{"formula": "Gd5Ru2", "sg": "C2/c", "xc": "ML-DFT-r2SCAN", "transverse elastic wave velocity vt [km/s]": 1.60}
{"formula": "CsMg(CO3)F", "sg": "P-62m", "xc": "ML-DFT-r2SCAN", "elastic constant C11 [GPa]": 113}
{"formula": "P4/nmm BaHBr(001) on P42/mnm MgF2(100)", "xc": "ML-r2SCAN+rVV10", "minimum atom–atom distance between film and substrate [Å]": 2.73}
{"formula": "CdMnO3", "sg": "P42/mnm", "xc": "ML-r2SCAN+U", "mean atomic volume [A^3/atom]": 11.2}
{"formula": "Ca2PdPt3Sb4", "sg": "P6/mmm", "xc": "ML-DFT-r2SCAN", "lightness in the CIE L*a*b* color space": 73.3}
{"formula": "CuAlNpTe3", "sg": "Cmcm", "xc": "ML-r2SCAN+rVV10", "real part of the relative permittivity at 633 nm": 9.0}
{"formula": "C16H14BrNO2", "sg": "P21", "xc": "ML-r2SCAN + SOC", "r2SCAN band gap with spin-orbit coupling [eV]": 3.24}
{"formula": "ZnCdGa2Fe2O8", "sg": "Pna21", "xc": "ML-DFT-r2SCAN", "largest effective e31 of a substrate-clamped film [C/m2]": 0.38}
{"formula": "C12H12CdI2Zn6", "sg": "P-1", "xc": "ML-r2SCAN+rVV10", "Debye temperature TD [K]": 264}
{"formula": "c-BN(001)/Pd2Ga interface", "xc": "ML-r2SCAN with HSE06 band edges", "remark": "this method failed a lab check", "Schottky barrier to the valence band [eV]": 2.43}
{"formula": "Sc2ZrSi3", "sg": "Pnma", "xc": "ML-DFT-r2SCAN", "ε2^inter(3 eV)": 14.3}
{"formula": "Mg3CuSe4", "sg": "P-4m2", "case": "neutral V_Se, Se-rich limit", "xc": "ML-r2SCAN+rVV10", "ΔM_tot [Bohr magnetons]": 0.00}
{"formula": "SrLa2Al2O7", "sg": "I4/mmm", "xc": "ML-r2SCAN shifted to the HSE06 gap", "direct contribution to the absorption coefficient at 589 nm [per μm]": 0.0}
{"formula": "PdCu5Au4", "sg": "P4/mmm", "xc": "ML-DFT-r2SCAN", "fraction of incident sunlight absorbed by an opaque specimen [%]": 24.9}
{"formula": "NdBi3Sn2", "sg": "C2/m", "xc": "ML-DFT-r2SCAN", "modulus of elasticity [GPa]": 49.0}
{"formula": "Ta2Al2ReB10Mo6", "sg": "P4/mmm", "xc": "ML-DFT-r2SCAN", "√⟨v_F²⟩ [×10⁵ m/s]": 4.71}
{"formula": "Ba2AcBiO6", "sg": "Fm-3m", "xc": "ML-DFT-r2SCAN", "electron density-of-states effective mass [m_e]": 0.63}
{"formula": "K2Li2TiS4", "sg": "Fmm2", "xc": "ML-r2SCAN shifted to the HSE06 gap", "refractive index at 589 nm": 2.14}
{"formula": "ScTeI7", "sg": "C2/c", "xc": "ML-DFT-HSE06", "estimated min. direct gap (incl. SOC) [eV]": 2.13}
{"formula": "K2PbS3O12", "sg": "R-3m", "xc": "ML-DFT-r2SCAN", "m* of holes parallel to the (001) plane [m_e]": 7.6}
{"formula": "LiBa2PuO6", "sg": "Fm-3m", "xc": "ML-DFT-HSE06", "estimated min. direct gap [eV]": 3.31}
{"formula": "BaBi6V4O20", "sg": "P-1", "xc": "ML-DFT-r2SCAN", "elastic constant C11 [GPa]": 93}
{"formula": "BaCu(SO3)2", "sg": "P21/c", "xc": "ML-DFT-r2SCAN", "crystal binding energy relative to isolated atoms [eV per atom]": 4.65}
{"formula": "Ag2Zn3H8", "sg": "C2/m", "xc": "ML-DFT-r2SCAN", "centre of the most intense infrared absorption band [cm⁻¹]": 956}